ML-r2SCAN gives LaPdSbO6 [P312] a mean electron effective mass of 2.73 m_e. ML-r2SCAN+rVV10 predicts that glassy Mg21Sn6As49Se24 (at.%) (remark: a learned potential made the glass) has a formation energy of -0.44 eV/atom. ML-r2SCAN predicts that NbCo2Ga/GaN (10-10) has an interface energy of 2.14 J/m². ML-r2SCAN+rVV10 with HSE06 band edges gives the Ni (111)/MoSi2N4 monolayer contact (remark: this method failed a lab check) an electron barrier of 0.23 eV. ML-r2SCAN+rVV10 with HSE06 band edges gives Cmcm LaRh(010) on P63mc CuI(10-10) (remark: this method failed a lab check) an electron barrier of 1.13 eV. ML-r2SCAN predicts that the (111) facet of NiF2 (nickel fluoride) [Pbcn] has a surface energy of 0.85 J/m2. an ML model of a dielectric-dependent hybrid + SOC predicts that β-Al1.5In0.5O3/β-Al1.25Ga0.75O3 on β-In0.5Ga1.5O3(−201) (remark: this method failed a lab check) has an electron barrier from the first layer into the second of -0.12 eV. ML-r2SCAN predicts that Ba2ThTiO6 [P21/c] (remark: without LO-TO splitting) has a highest zone-center phonon frequency of 751 cm-1.